Surrogate-model predictions

Within ML-predicted r2SCAN, Si-site Sn with an adjacent Si vacancy in charge state +2 in SiC (P63mc) (4H) is found to have a kinetic barrier to long-range diffusion of 5.81 eV.

F substituting for O paired with an extra, interstitial Cu atom in θ-Al2O3 was studied in ML-HSE06 (remark: shallow levels aren't counted), where its transition level above valence band (0/-2) equals 6.47 eV.

I_Si bound to a nearest-neighbour Si vacancy in orthorhombic NiSi was studied in surrogate r2SCAN, where its rate-limiting migration barrier equals 1.87 eV.

P_Ge bound to a nearest-neighbour Ge vacancy in the +1 charge state in germanium was studied in surrogate r2SCAN, where its activation energy for migration equals 1.31 eV.

Within surrogate HSE06, N occupying one O site as a nearest neighbour of As on the O sublattice in monoclinic HfO2 (remark: shallow levels aren't counted) is found to have a position of the 0/-2 level above the VBM of 3.16 eV.

Within ML-estimated HSE06, the H_i defect paired with the Na-on-Cu substitution at nearest-neighbour distance in cuprite (Cu2O) is found to have a neutral-state association energy of 0.19 eV.

Within ML-predicted HSE06, the In_Ti-Sc_Ti pair in rutile (TiO2) is found to have a binding energy (positive if they attract) (In_Ti(+1) + Sc_Ti(0) → In_Ti–Sc_Ti(+1)) of 0.42 eV.

Within ML-predicted HSE06, La occupying one Ga site next to the Fe_Ga substitutional defect in β-Ga2O3 (C2/m) is found to have a binding energy (positive if they attract) (Fe_Ga(-1) + La_Ga(0) → Fe_Ga–La_Ga(-1)) of 0.16 eV.